Estimated by a model fitted to DFT

ML-HSE06 predicts that a vacancy of Si next to interstitial Mn in zinc-blende SiGe in F-43m (an ordered alloy) has an E_bind for (V_Si–Mn_i)^{0} from V_Si^{1-} + Mn_i^{1+} (positive means attraction) of 2.15 eV.